monolayer arsenene on Cd(0001) by ML-r2SCAN+rVV10 -> unrelaxed work of adhesion 0.4 J/m2
P63/mcm Sc5Si3(10-10) on R-3m KNdS2(10-14) by ML-r2SCAN+rVV10 with HSE06 band edges (remark: this method failed a lab check; 4f levels left out) -> φ_Bn 0.3 eV
LiMg14Ge4MoO20 (P2_1/m), (001) slab by ML-RPBE -> RPBE-calculated carbon adsorption energy ΔE_C* 4.2 eV
CaMg2Ti3O9 (C2/c), interstitial Li, in the growth that favours it most by ML-r2SCAN with HSE06 band edges (remark: further charges may be stable) -> defect formation energy at mid-gap -1.0 eV
melt-quenched amorphous Ga2S88Ta10 by ML-r2SCAN+D3 (remark: a learned potential made the glass) -> estimated E_g excluding tail states 1.9 eV
LaZnGe (P63/mmc), (10-12) surface by ML-DFT-r2SCAN -> WF 3.4 eV
Mg in Ni at 550 K by ML-DFT-r2SCAN -> free energy change per solute atom on segregation from the bulk to grain boundaries -0.6 eV
CaMn2O4 (R3) by ML-r2SCAN+U -> estimated energy band gap 1.2 eV
melt-quenched amorphous Ge11In14Se75 by ML-r2SCAN with HSE06's shift (remark: a learned potential made the glass; this method failed a lab check) -> estimated Tauc band gap 1.5 eV
Zr4Ru2Hf5 (P2/m) by ML-DFT-r2SCAN -> ΔH_f -0.2 eV atom⁻¹
NaAsS2 (Cc) by ML-DFT-r2SCAN -> r2SCAN-calculated ε_inf 5.3
CrV2Te2Se4 (Pc) by ML-r2SCAN+rVV10 -> G-modulus 19 GPa